Throughout this document, values are a machine-learned model's estimates of what the named functional would produce, not calculations or measurements. Some random noise has been added.

Evaluating the relaxed work of separation (cost per unit area of detaching the film, with the impurity on the more favourable face) for Al-ended Ti2AlN (0001) covered first with S at a coverage of 1/4 ML and then with Co (0001) (remark: not checked against measurements) with ML-predicted DFT-r2SCAN gives 2.4 J m⁻².
For the segregation energy (best interface site versus semiconductor bulk, negative values favour pile-up) for an extra C atom between lattice sites at the buried interface of Zr3Cu4Si2-covered Si (110) (remark: an idealized interface), the ML-predicted DFT-r2SCAN value is about -2.4 eV.
At the ML-predicted DFT-HSE06 level, the binding energy (positive if they attract) (between neutral defects) for a vacancy of O next to interstitial Au in hexagonal La2O3 (P-3m1) is 6.6 eV.
Our ML-predicted DFT-r2SCAN estimate of the segregation energy (minimum dopant energy over interface sites minus its energy within the semiconductor) for the HfGe2/Si (001) interface with one Bi atom in place of a host Si atom (remark: an idealized interface) is -1.10 eV.
For the Ag (111)/baddeleyite-structured HfO2 (001) boundary decorated with 7.6 atoms of H per square nanometre (remark: not checked against measurements), ML-predicted DFT-r2SCAN gives the relaxed work of separation as about 0.44 J m⁻².
For a system consisting of the Sr-Pd pair (Sr_La–Pd_i) in rhombohedral AlLaO3, the ML-predicted DFT-HSE06 binding energy (positive if they attract) (between neutral defects) is about 4.6 eV.
Applied to the Se-N pair (Se$_{\mathrm{O}}$–N$_{\mathrm{i}}$) in wurtzite ZnO, ML-predicted DFT-HSE06 gives the binding energy (positive if they attract) (between neutral defects) as -0.1 eV.
The value we adopt for the ML-predicted DFT-HSE06 binding energy (positive if bound) for neutral defects of the sodium-ruthenium pair (Na_Si–Ru_Si) in Si is 1.6 eV.
What does ML-predicted DFT-HSE06 give for the binding energy (positive if they attract) (between neutral defects) of the Taᵢ-Zr(Cd) complex in zinc blende CdTe (#216)? 1.89 eV.
For Zn on Si's site next to interstitial Zn in ZrSiO4 (I41/amd), the pair binding energy (neutral pair from neutral constituents, positive if bound) expected from ML-predicted DFT-HSE06 is 6.9 eV.
Property: incremental interstitial binding energy; system: Si containing an interstitial Li atom attached to a single Ga3V defect (remark: all defects neutral); ML-predicted DFT-HSE06 value: 1.0 eV.
Q: What is the ML-predicted r2SCAN+rVV10 relaxed separation work for Rh (111) on α-cristobalite-structured SiO2 (111) with a sheet density of 1.2e15 B atoms per cm² where the two meet (remark: this method failed a lab check: a work of adhesion's change between two substrates)? A: 1.3 J m⁻².
If ML-predicted DFT-r2SCAN is used for a layer of Rh (111) on a substrate of WO3 (010) with 7.2e14 C atoms per square centimetre sandwiched between them (remark: not checked against measurements), the resulting relaxed work of separation (impurity left on the energetically preferred surface) is 0.3 J m⁻².
Entry for the F-Mn pair (F_Si–Mn_i) in zinc blende Si0.5Ge0.5 (F-43m, #216, modeled as an ordered alloy): ML-predicted DFT-HSE06 E_bind for neutral defects (isolated defects minus complex) = about 2.2 eV.
Going by ML-predicted DFT-r2SCAN, the segregation energy for one W atom in an interstitial position at the Si (001) face beneath a layer of Sc (hcp) (remark: an idealized interface) should be -2.2 eV.
Next is S_i-Zr_Si in Si, where ML-predicted DFT-HSE06 puts the pairing energy (neutral pair from neutral constituents, positive = bound) at about 2.38 eV.
